Estimated by a model fitted to DFT

P42/mnm IrO2(100) on Fd-3m Si(110)
functional: ML-r²SCAN+rVV10
remark: this method failed a lab check: work of separation
work of separation: 4.1 J/m2

P2/c ScTaO4(110) on P2/c MgWO4(110)
functional: ML-r²SCAN+rVV10
work of separation: 1.6 J/m2

W₂C(111) on top of YNi₂(100)
functional: ML-r²SCAN+rVV10
work of separation: 4.2 J/m2

Co₂AlSi₂(0001) on top of tetragonal MoO₂(100)
functional: ML-r²SCAN+rVV10
work of separation: 1.5 J/m2